# Estimates from a network trained on simulations for known or invented materials (not calculations)

## Pt6InSi (space group P4/mmm, no. 123)
ML-r²SCAN results
reflectance at 633 nm: 61.3 %